## Pt3Mg on amorphous SiO2
ML-DFT-r2SCAN results
remark: a learned potential made the glass
ideal work of separation with unrelaxed surfaces: 1.1 J/m2

## monolayer PtS2 on Zn(0001)
ML-r²SCAN+rVV10 results
work of separation without relaxation: 0.6 J/m2

## LaNbMnGe2 (lanthanum niobium manganese germanide) [I-4m2], (100) surface
ML-DFT-r2SCAN results
workfunction: 3.7 eV

## B4CoGa3O12 [R-3], boron vacancy hopping, ion charge: 2, path: the easiest
ML-r²SCAN on a learned potential's paths results
activation energy for migration: 2.8 eV

## Fm-3m MgO (100) grown on P63/mmc YCuO2 (11-22)
ML-r²SCAN+rVV10 results
remark: this method failed a lab check
interfacial work of separation: 1.1 J/m2

## LaY13Lu2O24 (lanthanum yttrium lutetium oxide) [P21212], (012) surface, from the bulk band edges
ML-DFT-HSE06 results
ionisation energy: 6.5 eV

## Tb3NiAlO7 (terbium nickel aluminum oxide) [C2/m]
ML-r²SCAN+U results
average electron effective mass: 3 mₑ

## Mg3Pt2Ga4 [C2/m]
ML-DFT-r2SCAN results
formation energy per atom: -0.5 eV per atom

## Zr0.36La0.31W0.23In0.1O2.025 glass
ML-DFT-r2SCAN results
remark: a learned potential made the glass
static k value: 20

## amorphous Sn oxynitride with 49% N
ML-r²SCAN+rVV10 results
remark: a learned potential made the glass
Young's modulus: 106 GPa

## Fm-3m Mg2Si (111)/P42/mnm SnO2 (100) junction
ML-r²SCAN+rVV10 with HSE06 band edges results
valence band offset of the film with respect to the substrate: 3.4 eV

## Li4TcH5 (lithium technetium hydride) [Cm]
ML-DFT-r2SCAN results
average electron effective mass: 1.1 mₑ